Surrogate-model predictions

A nearest-neighbor pair of Sn in place of one Hf atom and a Re_Hf substitution in polar orthorhombic HfO2 was studied in ML-HSE06 (remark: shallow levels aren't counted), where its +3/+2 level relative to the VBM equals 2.28 eV.
Within ML-estimated HSE06, Bi on C's site next to O on C's site in 4H-SiC [P63mc] is found to have a binding energy with pair and constituents neutral of 1.65 eV.
Carbon at a zirconium site next to a V_O vacancy in monoclinic ZrO2 [P21/c] was studied in ML-HSE06 (remark: shallow levels aren't counted), where its position of the +2/0 level above the VBM equals 3.67 eV.
The As_Si-Ge_Si complex in Si-I was studied in surrogate HSE06, where its energy lowering upon pairing, As_Si(+1) + Ge_Si(0) → As_Si–Ge_Si(+1) equals -0.01 eV.
A complex of Na on the Si sublattice and a single B atom replacing Si at nearest-neighbour separation in α-quartz SiO2 [P3221] was studied in ML-HSE06, where its binding energy for B_Si(-1) + Na_Si(0) → B_Si–Na_Si(-1) equals 2.14 eV.
Within surrogate HSE06, a nearest-neighbor pair of an extra, interstitial iron atom and a fluorine atom occupying an oxygen site in θ-Al2O3 (remark: shallow levels aren't counted) is found to have a transition level above valence band (+2/+1) of 3.49 eV.
Within ML-estimated HSE06, the nearest-neighbour pair of the Ta_Al substitutional defect and substitutional Fe on the Al site in wurtzite AlN (remark: shallow levels aren't counted) is found to have a transition level above valence band (+2/+1) of 2 eV.
Within ML-HSE06, Li in place of one Ga atom paired with a vacancy on the Ga site in β-Ga2O3 [C2/m] (remark: shallow levels aren't counted) is found to have a transition level above valence band (+2/+1) of 0.76 eV.